Surrogate-model predictions

- rock-salt NiO(100) deposited on orthorhombic CsPbBr3(010): ML-predicted r²SCAN+rVV10 work of separation per unit area 0.56 J/m^2
- P42/mnm MoO2(100) on I4/mmm NbGa3(001): ML-predicted r²SCAN+rVV10 work of separation per unit area 1.99 J/m^2
- H-phase Ti2AlN(0001) deposited on monoclinic Pd7Se2(001): ML-predicted r²SCAN+rVV10 work of separation per unit area 4.52 J/m^2
- trigonal TiSe2(0001) deposited on tetragonal KN3(001): ML-predicted r²SCAN+rVV10 (remark: this method failed a lab check: work of separation) work of separation per unit area 0.17 J/m^2
- Fd-3m Ag2MoO4(110) on Cmcm NaAlF4(010): ML-predicted r²SCAN+rVV10 work of separation per unit area 0.47 J/m^2
- orthorhombic Ru5Si3(010) deposited on tetragonal MgAs4(101): ML-predicted r²SCAN+rVV10 (remark: this method failed a lab check: work of separation) work of separation per unit area 1.79 J/m^2
- monoclinic PbTi3O7(001) deposited on cubic ZnS(110): ML-predicted r²SCAN+rVV10 work of separation per unit area 0.5 J/m^2
- tetragonal NbP(001) deposited on scheelite-type CaWO4(001): ML-predicted r²SCAN+rVV10 (remark: this method failed a lab check: work of separation) work of separation per unit area 1.84 J/m^2
- Fm-3m Mg2Si(111) on P4/nmm WO3(001): ML-predicted r²SCAN+rVV10 work of separation per unit area 1.4 J/m^2
- Fd-3m ZrMo2(100) on C2/m As2Te3(001): ML-predicted r²SCAN+rVV10 (remark: this method failed a lab check: work of separation) work of separation per unit area 3.59 J/m^2
- P4mm BaTiO3(100) on R-3 La4Ti3O12(10-14): ML-predicted r²SCAN+rVV10 work of separation per unit area 1.58 J/m^2
- cubic Nb3Sn(110) deposited on cubic LaRh2(110): ML-predicted r²SCAN+rVV10 work of separation per unit area 5.26 J/m^2